These notes report only estimates from a machine-learned model of what the named methods would give, not calculations or measurements. Some random noise has been added.

For the interfacial work of separation (both surfaces relaxed, impurity retained by the one that binds it more strongly) for Nb(110) in contact with Mo₂C(111) (ζ-Fe2N type) across an interface containing 6.1 atoms of C per square nanometre (remark: this method has passed no lab check, and failed one on pairs that react), the ML-predicted r2SCAN+rVV10 value is 4.1 J m-2.
Note on TaB(111) (CrB type) covered first with an amount of Mg equivalent to 0.86 ML and then with La(111) (remark: not checked against measurements): separation energy per unit area (after relaxation, impurity kept on the side that minimizes the energy) with ML-predicted DFT-r2SCAN is 2.0 J m-2.
The relaxed interfacial work of separation that ML-predicted r2SCAN+rVV10 assigns to Pb(111) deposited over F at a coverage of 1/4 ML on YF₃(111) (β-YF3 type) (remark: this method failed a lab check: a work of adhesion's change between two substrates) is 0.8 J m-2.
What does ML-predicted DFT-r2SCAN give for the relaxed adhesion energy (work per area to split the interface, minimized over which surface keeps the impurity) of Ag(001) on WSi₂(001) (molybdenum disilicide type) with Zr at an areal density of 8.7 nm^-2 between them (remark: not checked against measurements)? 2.28 J m-2.
ML-predicted DFT-r2SCAN puts the relaxed work of separation for the La(111)/TiN(001) (rock salt type) stack with a sheet density of 8.4e14 N atoms per cm² between the layers (remark: not checked against measurements) at 0.4 J m-2.
With exchange and correlation described by ML-predicted DFT-r2SCAN, the work of separation (relaxed, with the impurity staying on whichever surface gives the lower energy) for the Ir(001)-on-Bi₂O₃(010) (bismite type) interface carrying F at an areal density of 2.5 nm^-2 (remark: not checked against measurements) is 0.68 J m-2.
Property: relaxed film-substrate work of separation; system: the Rh(001)/ZnGa₂O₄(001) (spinel type) boundary decorated with N at a dose of 1.2e15 cm^-2 (remark: this method failed a lab check: a work of adhesion's change between two substrates); ML-predicted r2SCAN+rVV10 value: 0.4 J m-2.
